Please note that all values here are machine-learned estimates of the indicated method's results, not actual calculations or measurements. Some random noise has been added.

The table lists the ML-estimated r2SCAN interface segregation energy for the amorphous Ta0.6Si0.4O2.3/Si(001) interface with the O_i defect (remark: an idealized interface; a learned potential made the glass) as about -0.90 eV.
Within ML-estimated HSE06, the binding energy (neutral pair relative to its separate neutral parts, positive if bound) for the first-neighbour pair formed by substitutional S on the As site and a single Ni atom replacing B in BAs (F-43m) comes to 1.16 eV.
Here the bulk-to-interface segregation energy for the N interstitial where amorphous Y0.8Al0.2O1.5 meets Si(001) (remark: an idealized interface; a learned potential made the glass) is given by ML-estimated r2SCAN as about -2.2 eV.
For reference, the ML-estimated HSE06 pair stabilization energy (energy saved by combining two neutral defects into a neutral complex) for SiGe containing Co on the Ge sublattice and an interstitial Cu atom as nearest neighbours is 1.8 eV.
When CaGe on Si(001) with In on the Si sublattice at the interface (remark: an idealized interface) is treated with ML-estimated r2SCAN, the solute segregation energy (energy with the dopant at its preferred interface site less that with it in the semiconductor) is -0.82 eV.
This section concerns the interface between Rh(111) and Li2O(111) (antifluorite structure) containing S at 8.6 atoms per nm² (remark: not checked against measurements), whose separation energy per unit area (after relaxation, impurity kept on the side that minimizes the energy) in ML-estimated r2SCAN is about 0.4 J/m2.
For the pair stabilization energy (energy saved by combining two neutral defects into a neutral complex) for interstitial Zn directly beside one Ti atom in place of a host Si atom in 3C-SiC, the ML-estimated HSE06 value is 1.2 eV.
The ML-estimated r2SCAN+rVV10 data give the interfacial work of separation for the Zn(0001)/TiO2(110) (rutile structure) boundary decorated with S impurities at 1.2e15 cm⁻² (remark: this method failed a lab check: a work of adhesion's change between two substrates) as about 1.0 J/m2.
For a system consisting of Mn at an interstitial site in the first coordination shell of one Co atom in an interstitial position in crystalline InGaZnO4, with Ga and Zn ordered in rows, the ML-estimated HSE06 neutral-pair binding energy is 1.1 eV.
The table lists the ML-estimated HSE06 defect-defect binding energy for one Mn atom in place of a host Sn atom next to H occupying one O site in litharge-type SnO (remark: all defects neutral) as about 0.98 eV.
Within ML-estimated HSE06, the binding energy (drop in energy from two distant neutral defects to one neutral pair) for an extra Al atom between lattice sites captured by a vacancy on the In sublattice in InGaZnO4 comes to 8.3 eV.
Applied to an interstitial S atom and the Sc interstitial in adjacent positions in the Sc2O3 lattice, ML-estimated HSE06 gives the neutral binding energy (referenced to the two isolated neutral defects, positive if pairing is favoured) as 4.7 eV.
